Estimates, from a fitted model

Columns: ML-estimated band gap [eV]; ML-estimated polycrystalline Young's modulus [GPa]; ML-estimated incompressibility [GPa]
Cd0.3Mg0.7PSe3: 2.41, 41.9, 32.8
HgO0.95S0.05 (Fm-3m): 2.21, 39.6, 54
Nd0.89Tm0.11VO4: 3.58, 120, 117
YS0.8Se1.2: 1.35, 87, 69
CsFe0.7Ga0.3N2O7: 2.75, 37.7, 31.7
Ag2Mg3S4: 2.86, 65, 62
NbAg3S4: 2.44, 30.5, 25.6
BaCdGeO4: 3.87, 81, 77
Rb2VAgSe0.12S3.88: 1.77, 22.1, 19.8
Si2S3: 3.23, 32.8, 19.1
In6As0.9O0.1P5: 1.13, 80, 66
Cs6Cu(TeO5)2: 2.46, 40.2, 35.0
In0.8Ni0.2TaO4 (P2/c): 4.18, 209, 204
Cs3CdNi3I11: 1.53, 17.6, 14.3
Li2.8P0.5Se0.2: 2.44, 61, 29.4
Ba4Sr5Cd2Te2O17: 3.58, 117, 100
PbSe3F: 1.57, 34.1, 31.8
Ho2Se2.76O0.24: 1.94, 86, 73
MnGe9O20: 3.72, 134, 103
Sr2Bi2O2S2.85Se0.15: 1.67, 58, 44.3
NbSe4Ag3: 2.05, 29.0, 23.1
CdTe0.21Se0.79: 1.50, 42.5, 50
InY3S6 (Cmc21): 2.47, 77, 72
AlPO3.6Se0.4: 5.84, 54, 31.4
Rb4RuSe4: 1.15, 20.8, 17.0
Ga0.98Sb1.02Te0.15: 0.68, 75, 55
Dy2NiB4O10: 4.20, 236, 186
Li3Na(MoO4)2: 4.45, 68, 50.1
Ca2Al2CuO6: 3.04, 116, 107
Ho3.95Er0.05GaSbS9: 2.17, 81, 69
RbBPt2I2O3: 2.31, 30.4, 25.4
Si0.999In0.001: 1.14, 155, 97